# Machine-learning estimates (not simulated directly)

crystal & space group & case & method & remark & result \\
\hline
BaMnS6Si2 & C2/c, monoclinic & - & ML-r2SCAN+rVV10 & - & me* 2.07 m0 \\
Al2Co4GeSi & R-3m & (11-20) surface & ML-DFT (r2SCAN) & - & ΔE_ads(NH2) at the r²SCAN level -0.47 eV \\
R-3m NaTmS2(0001)/Pm-3m RbHgF3(110) & - & - & ML-r2SCAN+rVV10 & this method failed a lab check & separation work 0.74 J m⁻² \\
CNb3 & Pnma, orthorhombic & (100) face & ML-DFT (r2SCAN) & - & vacuum work function 3.59 eV \\
Al2S2Te & R-3m, rhombohedral & (0001) face & ML-r2SCAN+rVV10 & - & valence band maximum below the vacuum level 5.99 eV \\
Co & P6_3/mmc, hexagonal & Te at infinite dilution & ML-DFT (r2SCAN) & - & heat of solution ΔH_sol from the pure element 1.51 eV \\
phenacite-type AsLiO4Zn & - & - & ML-hybrid DFT (HSE06) & - & total (electronic + ionic) dielectric constant 6.18 \\
amorphous Si0.62Al0.22La0.16O1.362N0.299 & - & - & ML-hybrid DFT (HSE06) & a learned potential made the glass & predicted bandgap energy with band tails included 4.66 eV \\
GeS11Sr3Zn6 & Pmm2, orthorhombic & lithium at the zinc position, Δμ at the growth limit of lowest defect ΔHf & ML-r2SCAN with HSE06 band edges & further charges may be stable & energy of defect formation with the Fermi level at the gap centre -0.13 eV \\
Cd3Cs2Te4 & Pnma, orthorhombic & missing cadmium atom, Δμ at the growth limit of lowest defect ΔHf & ML-r2SCAN+rVV10 with HSE06 band edges & further charges may be stable & energy of defect formation with the Fermi level at the gap centre 0.51 eV \\
YTlSe3 & R3m & at 300 K & ML-r2SCAN+rVV10 & - & monoisotopic lattice thermal conductivity 2.16 W/m-K \\
film of Pnma Na2S5(110) on P2/c InNbO4(010) & - & - & ML-r2SCAN+rVV10 with HSE06 band edges & - & valence-band edge of the film above that of the substrate 1.93 eV \\
amorphous Ni71Si29 oxide & - & - & ML-r2SCAN+rVV10 & a learned potential made the glass & mass density 4.28 g/cm^3 \\
amorphous In25S75 (at.%) & - & - & ML-r2SCAN+D3 & a learned potential made the glass & energy of formation (E_form) -0.37 eV/atom \\
GeO5Sr3 & I4cm, tetragonal & (310) face & ML-DFT (r2SCAN) & - & valence band maximum below the vacuum level 3.41 eV \\
ordered Ba0.2Sr0.8Zn & P4/mmm, tetragonal & - & ML-DFT (r2SCAN) & - & modulus of rigidity 18.2 GPa \\